formula  symmetry  case  theory  remark  result
junction between β-In0.5Al0.5GaO3 and β-Ga0.5Al1.5O3 on a (001) β-In0.25Ga1.75O3 substrate  -  -  an ML model of a dielectric-dependent hybrid + SOC  this method failed a lab check  electron barrier from the first layer into the second 1.13 eV
BaLa2S4  P2/m  neutral La vacancy, La-rich  ML-r2SCAN+rVV10  -  formation energy 9.33 eV
α-Li7VN4  -  -  ML-r2SCAN  -  bulk modulus 91 GPa
C14H9BrN4O  C2/m  -  ML-r2SCAN and r2SCAN+rVV10  -  electronic permittivity 3.30
La4Mn3TiO12  P-1  -  ML-r2SCAN+U  without LO-TO splitting  highest zone-center phonon frequency 635 cm-1
NaPr2(CN2)2F3  C2/c  neutral Na vacancy, Na-rich  ML-r2SCAN  -  formation energy 4.24 eV
amorphous Si44V39Y17 oxide  -  -  an ML model of a learned potential  -  density 3.33 g/cm³
Ag  Pm-3n  dilute Mo solute  ML-r2SCAN  -  heat of solution from its element 2.76 eV